Surrogate-model predictions

1. Co (110) [Fm-3m]/MgCu2 (111) [Fd-3m] interface: ML-predicted r2SCAN+rVV10 ideal work of separation 3.16 J m-2
2. R-3c LaCuO3(01-12) on Fm-3m Pb(100): ML-predicted r2SCAN+rVV10 ideal work of separation 2.42 J m-2
3. interface between Re (0001) and LaAlO3 (11−20): ML-predicted r2SCAN+rVV10 (remark: this method failed a lab check: a work of adhesion's change between two substrates) ideal work of separation 1.48 J m-2
4. AlTi4N3 (0001) [P6_3/mmc]/Na3As (0001) [P6_3/mmc] interface: ML-predicted r2SCAN+rVV10 (remark: this method failed a lab check: work of separation) ideal work of separation 1 J m-2
5. I4/mmm WSi2(110) on Pm-3m VRh3(110): ML-predicted r2SCAN+rVV10 ideal work of separation 4.7 J m-2
6. Im-3 IrP3(100) on Pm-3m PbTiO3(100): ML-predicted r2SCAN+rVV10 ideal work of separation 0.92 J m-2
7. LaNi2 (100) [Fd-3m]/KAlF4 (001) [P4/mbm] interface: ML-predicted r2SCAN+rVV10 (remark: this method failed a lab check: work of separation) ideal work of separation 0.82 J m-2
8. V3Ge (111) [Pm-3n]/HfTe2 (0001) [P-3m1] interface: ML-predicted r2SCAN+rVV10 ideal work of separation 1.97 J m-2
9. R3m GeTe(11-20) on C2/c Bi2Ti4O11(201): ML-predicted r2SCAN+rVV10 ideal work of separation 0.41 J m-2
10. Pm (0001) [P6_3/mmc]/ZnS (10-10) [P6_3mc] [4H polytype] interface: ML-predicted r2SCAN+rVV10 (remark: this method failed a lab check: work of separation) ideal work of separation 2.1 J m-2
11. ScGe2 (010) [Cmcm]/HfS2 (0001) [P-3m1] interface: ML-predicted r2SCAN+rVV10 (remark: this method failed a lab check: work of separation) ideal work of separation 1.45 J m-2
12. Na2PtO2 (011) [Immm]/Rb2S (111) [Fm-3m] interface: ML-predicted r2SCAN+rVV10 ideal work of separation 0.5 J m-2
13. Rh2P (111) [Fm-3m]/PdSi (011) [Pnma] interface: ML-predicted r2SCAN+rVV10 ideal work of separation 2.69 J m-2
14. Cu (111) [Fm-3m]/Ca (110) [Fm-3m] interface: ML-predicted r2SCAN+rVV10 ideal work of separation 1.97 J m-2
15. Im-3m Ta(110) on Immm Rb2PtS2(001): ML-predicted r2SCAN+rVV10 (remark: this method failed a lab check: work of separation) ideal work of separation 0.42 J m-2
16. Pm-3m TiRe(110) on I4/mmm Ba2HfS4(001): ML-predicted r2SCAN+rVV10 (remark: this method failed a lab check: work of separation) ideal work of separation 1.74 J m-2